Estimates for ideal, clean interfaces

Within ML-estimated r2SCAN+rVV10, Pm-3m Ti3InN(111) on R-3m Ba3V2O8(0001) (remark: this method failed a lab check: work of separation) is found to have a separation work of 1.1 J/m2.

Within ML-estimated r2SCAN+rVV10, P4/nmm AgLaOS(001) on I41/a BaWO4(001) is found to have a separation work of 0.7 J/m2.

Within ML-estimated r2SCAN+rVV10, t-HfO₂ (100) on top of RbSmO₂ (101̄4) is found to have a separation work of 1.7 J/m2.

Within ML-estimated r2SCAN+rVV10, I-42m Ag2BaGeS4(100) on P-3m1 La2O3(0001) is found to have a separation work of 0.7 J/m2.

TiO₂ (101) [I4₁/amd] on top of Ba₂TiO₄ (101̄) was studied in ML-estimated r2SCAN+rVV10, where its separation work equals 1.4 J/m2.

Within ML-estimated r2SCAN+rVV10, ScSi (001) on top of ZrMo₂O₈ (201̄) (remark: this method failed a lab check: work of separation) is found to have a separation work of 2 J/m2.

Ti₃Ge (110) on top of MgSc₂S₄ (100) was studied in ML-estimated r2SCAN+rVV10 (remark: this method failed a lab check: work of separation), where its separation work equals 1.4 J/m2.

Within ML-estimated r2SCAN+rVV10, Ta₄AlC₃ (0001) on top of LuIr₂ (100) is found to have a separation work of 4.9 J/m2.

Within ML-estimated r2SCAN+rVV10, LaGa₂ (0001) on top of Rb₂P₃ (111) (remark: this method failed a lab check: work of separation) is found to have a separation work of 1.2 J/m2.

HoHg (111) on top of Tm₂O₂S (0001) was studied in ML-estimated r2SCAN+rVV10 (remark: this method failed a lab check: work of separation), where its separation work equals 2 J/m2.

Sb(0001) on WSi-ended W5Si3(110) (W5Si3 structure) was studied in ML-estimated r2SCAN+rVV10 (remark: this method has passed no lab check, and failed one on pairs that react), where its ideal work of separation (W_sep) equals 2.2 J/m2.

Ni₃Si (110) on top of CoGe (110) was studied in ML-estimated r2SCAN+rVV10, where its separation work equals 3.8 J/m2.

Within ML-estimated r2SCAN+rVV10, Pm-3n Nb3Ge(100) on Pnma PtGe(001) is found to have a separation work of 3.5 J/m2.

Si (100) on top of BaMg₂As₂ (0001) was studied in ML-estimated r2SCAN+rVV10, where its separation work equals 1.2 J/m2.

Within ML-estimated r2SCAN+rVV10, P63/mmc Tm(0001) on Pm-3n Cr3Si(100) is found to have a separation work of 3.7 J/m2.

Within ML-estimated r2SCAN+rVV10, Nb₂Se (001) on top of Pt₂Si (112) is found to have a separation work of 1.7 J/m2.